Estimated by a model fitted to DFT

Within ML-predicted HSE06, an extra Cu atom between lattice sites with an empty O lattice site as its nearest neighbour in monoclinic HfO2 is found to have a E_B (neutral) of 1.71 eV.

A complex of hafnium in place of one silicon atom and strontium at a silicon site in α-quartz SiO2 was studied in ML-HSE06, where its Fermi-level-dependent binding energy at the conduction band's bottom equals 0.1 eV.

The nearest-neighbour configuration of Ge substituting for Al and interstitial N in rhombohedral LaAlO3 was studied in ML-estimated HSE06, where its pair binding energy (Ge_Al(+1) + N_i(+2) → Ge_Al–N_i(+3)) equals -0.28 eV.

Within surrogate r2SCAN, Sn hopping via vacancies in NiSi2 (Fm-3m) (fluorite-type, on Ni's site, paired with a vacancy of Ni) is found to have a hopping barrier for long-range diffusion of 3.6 eV.

Within ML-predicted HSE06, the B_Zr-Ti_Zr complex in monoclinic ZrO2 is found to have a charge-conserving binding energy for B_Zr(+1) + Ti_Zr(0) → B_Zr–Ti_Zr(+1) of 0.42 eV.

Y on Al's site next to interstitial K in alpha-Al2O3 (R-3c) was studied in ML-estimated HSE06 (remark: shallow levels aren't counted), where its +1/-1 level relative to the VBM equals 7.43 eV.

Within ML-predicted HSE06, H at an interstitial site directly beside the Ga-on-N substitution in β-Si3N4 is found to have a fixed-charge binding energy for Ga_N(0) + H_i(-1) → Ga_N–H_i(-1) of 1.22 eV.

Re on Al's site next to a vacancy of N in wurtzite AlN (P63mc) was studied in estimated HSE06 (remark: shallow levels aren't counted), where its position of the -1/-2 level above the VBM equals 4.9 eV.

Within surrogate HSE06, C migration by the vacancy mechanism in In2O3 (Ia-3) (bixbyite, on O's site, paired with a vacancy of O, charge 0) is found to have a kinetic barrier to long-range diffusion of 1.92 eV.

A Sc-for-Si substitution adjacent to an interstitial vanadium atom in 4H-SiC was studied in ML-predicted hybrid DFT (HSE06) (remark: shallow levels aren't counted), where its (+1/+2) defect level above the top of the valence band equals 1.04 eV.

The N_O-S_O complex in wurtzite ZnO was studied in surrogate HSE06 (remark: shallow levels aren't counted), where its energy of the 0/-1 transition above the valence band top equals 1.61 eV.

Within surrogate HSE06, the nearest-neighbour pair of an extra Li atom between lattice sites and As at a site normally held by Ga in beta-Ga2O3 is found to have a binding energy of the pair in charge state +1 of 0.19 eV.

Within ML-estimated r2SCAN, Pd on interstitial sites in the +2 charge state in Cu2O (Pn-3m) (cuprite) is found to have an energy barrier for diffusion (excluding formation) of 0.61 eV.

Within ML-estimated HSE06, a Mn interstitial beside Mn replacing a Si atom in HfSiO4 (I41/amd) is found to have a binding energy associated with Mn_Si(-3) + Mn_i(-1) → Mn_Si–Mn_i(-4) of 0.31 eV.

Within ML-estimated HSE06, Cl substituting N and migrating via a N vacancy, q = -1 in Si2N2O (orthorhombic) is found to have a migration barrier of 4.91 eV.

As on Si's site next to interstitial vanadium (V, which isn't a vacancy) in diamond cubic Si (Fd-3m) was studied in estimated HSE06 (remark: shallow levels aren't counted), where its ε(+/0) − Ev equals 0.82 eV.